Estimated by a model fitted to DFT

Ce (001)/B-terminated YB2 (0001) (aluminium diboride structure) | ML-r2SCAN+rVV10 (remark: this method has passed no lab check, and failed one on pairs that react) | work of separation: 5.86 J/m²
I4/mmm NbPd3(001) on Pm-3m ScPt3(100) | ML-r2SCAN+rVV10 | work of separation: 6 J/m²
Cu3Sn (100) (Pmmn) covered by ZrB2 (0001) (P6/mmm) | ML-r2SCAN+rVV10 | work of separation: 3.55 J/m²
Ag3PS4 (010) (Pmn21) covered by Bi2O2Se (101) (I4/mmm) | ML-r2SCAN+rVV10 | work of separation: 0.46 J/m²
InP (111)B (F-43m) covered by Pr2O2S (0001) (P-3m1) | ML-r2SCAN+rVV10 | work of separation: 0.93 J/m²
Ge2ON2 (110) (Cmc21) covered by BaO2 (001) (I4/mmm) | ML-r2SCAN+rVV10 | work of separation: 1.24 J/m²
AgInSe2 (101) (I-42d) covered by CaS (100) (Fm-3m) | ML-r2SCAN+rVV10 | work of separation: 0.4 J/m²
CdSe (100) (F-43m) covered by Cu2CdSnTe4 (001) (I-42m) | ML-r2SCAN+rVV10 | work of separation: 0.99 J/m²
GaGeTe (0001) (R-3m) covered by Zn (0001) (P63/mmc) | ML-r2SCAN+rVV10 (remark: this method failed a lab check: work of separation) | work of separation: 0.33 J/m²
HgIn (01-12) (R-3m) covered by V (100) (Im-3m) | ML-r2SCAN+rVV10 | work of separation: 2.78 J/m²
TiRu (100) (Pm-3m) covered by CuAl2 (101) (I4/mcm) | ML-r2SCAN+rVV10 | work of separation: 4.75 J/m²
Ta3B2 (110) (P4/mbm) covered by ZrGe (110) (Pnma) | ML-r2SCAN+rVV10 | work of separation: 3.64 J/m²
W (100) (Im-3m) covered by Pd3S (001) (Cmcm) | ML-r2SCAN+rVV10 | work of separation: 4.42 J/m²
SrF2 (111) (Fm-3m) covered by Ir4Si5 (10-1) (P21/m) | ML-r2SCAN+rVV10 (remark: this method failed a lab check: work of separation) | work of separation: 0.6 J/m²
Pm-3m MgAu(111) on Fm-3m Ag(111) | ML-r2SCAN+rVV10 | work of separation: 2 J/m²
Zr (10-10) (P63/mmc) covered by TaNi3 (001) (Pmmn) | ML-r2SCAN+rVV10 | work of separation: 4.51 J/m²
BiTi8O7 (010) (Cmmm) covered by CoPt (101) (P4/mmm) | ML-r2SCAN+rVV10 | work of separation: 2.97 J/m²
Fdd2 Sr3As4(010) on P-3m1 TiS2(0001) | ML-r2SCAN+rVV10 | work of separation: 0.78 J/m²
Pm-3m TiRu(100) on Pbcn Mo2C(101) | ML-r2SCAN+rVV10 | work of separation: 5.45 J/m²
Fm-3m BaO(100) on P4/nmm LaOBr(001) | ML-r2SCAN+rVV10 | work of separation: 0.34 J/m²
WSe2 (0001) (P63/mmc) covered by ScAl3 (110) (Pm-3m) | ML-r2SCAN+rVV10 (remark: this method failed a lab check: work of separation) | work of separation: 0.64 J/m²
Im-3m Nb(100) on P21/c La2SiO5(010) | ML-r2SCAN+rVV10 (remark: this method failed a lab check: work of separation) | work of separation: 1.39 J/m²
Cd (0001) (P63/mmc) covered by Sn (110) (I41/amd) | ML-r2SCAN+rVV10 | work of separation: 0.91 J/m²
SiTe2 (0001) (P-3m1) covered by B13C2 (0001) (R-3m) | ML-r2SCAN+rVV10 | work of separation: 1.67 J/m²
HfB2 (10-11) (P6/mmm) covered by VB2 (10-11) (P6/mmm) | ML-r2SCAN+rVV10 | work of separation: 3.27 J/m²
InSb (100) (F-43m) covered by MgAl2C2 (10-11) (P-3m1) | ML-r2SCAN+rVV10 | work of separation: 0.92 J/m²
Pd4Se (100) (P-421c) covered by Cr2AlC (0001) (P63/mmc) | ML-r2SCAN+rVV10 | work of separation: 4.97 J/m²
ZnAl2O4 (100) (Fd-3m) covered by PdCu3 (100) (Pm-3m) | ML-r2SCAN+rVV10 (remark: this method failed a lab check: work of separation) | work of separation: 1.79 J/m²
Tc (10-10) (P63/mmc) covered by SrHg (100) (Pm-3m) | ML-r2SCAN+rVV10 | work of separation: 2.52 J/m²
Cu2HgGeS4 (110) (I-42m) covered by La (0001) (P63/mmc) | ML-r2SCAN+rVV10 (remark: this method failed a lab check: work of separation) | work of separation: 2.56 J/m²
Sc4C3 (110) (I-43d) covered by GdNbO4 (010) (C2/c) | ML-r2SCAN+rVV10 | work of separation: 1.69 J/m²
MnO2 (100) (P42/mnm) covered by SrGa4 (101) (I4/mmm) | ML-r2SCAN+rVV10 (remark: this method failed a lab check: work of separation) | work of separation: 2.08 J/m²